According to ML-r2SCAN, Ga₂NiTm (space group No. 63) has a G-modulus of 64 GPa.
According to ML-r2SCAN, without spin-orbit coupling, over all directions, CuZn2AlS4 (space group I-4) has an electron effective mass of 0.241 m_0.